Surrogate-model predictions

At the estimated HSE06 hybrid DFT level, O-site As complexed with Al-site Ca in α-aluminum(III) oxide in R-3c, #167 (remark: shallow levels aren't counted) shows a transition level above valence band (+1/0) of 2.45 eV.

At the ML-HSE06 hybrid DFT level, Hf-site Y complexed with the O self-interstitial in hafnium(IV) oxide in Pca21, #29 (remark: shallow levels aren't counted) shows a transition level above valence band (+2/+1) of 0.52 eV.

At the estimated HSE06 hybrid DFT level, substitutional La complexed with Co in an interstitial position in elemental silicon-I (remark: shallow levels aren't counted) shows a transition level above valence band (+2/+1) of 0.22 eV.

At the ML-predicted HSE06 hybrid DFT level, Si-site Nb complexed with Fe in an interstitial position in zircon-type hafnium(IV) silicate (remark: shallow levels aren't counted) shows a transition level above valence band (0/-1) of 5.46 eV.

At the ML-estimated HSE06 hybrid DFT level, Ga-site Li complexed with Ga-site Sc in zinc-blende gallium monoarsenide (remark: shallow levels aren't counted) shows a transition level above valence band (0/-1) of 0.11 eV.

According to estimated HSE06 hybrid DFT, Ga on Zr's site next to K on Zr's site in monoclinic ZrO2 in P21/c (remark: shallow levels aren't counted) has a transition level above valence band (0/-1) of 1.26 eV.

At the ML-HSE06 hybrid DFT level, C-site Bi complexed with Si-site Te in β-carborundum (remark: shallow levels aren't counted) shows a transition level above valence band (+2/+1) of 1.85 eV.

At the ML-estimated HSE06 hybrid DFT level, Ge-site Ba complexed with Ge-site Li in tetragonal germanium(IV) oxide (remark: shallow levels aren't counted) shows a transition level above valence band (+2/+1) of 0.15 eV.

At the ML-HSE06 hybrid DFT level, Al-site C complexed with Al-site Ge in w-aluminium nitride (remark: shallow levels aren't counted) shows a transition level above valence band (+1/0) of 3.53 eV.

At the ML-HSE06 hybrid DFT level, Si-site Zn complexed with a vacancy on the Si sublattice in quartz (silicon(IV) oxide) in P3221, #154 (remark: shallow levels aren't counted) shows a transition level above valence band (-1/-2) of 3.35 eV.

According to ML-predicted HSE06 hybrid DFT, F-site O complexed with a vacancy on the Ca sublattice in cubic calcium difluoride (remark: shallow levels aren't counted) has a transition level above valence band (+1/0) of 1.76 eV.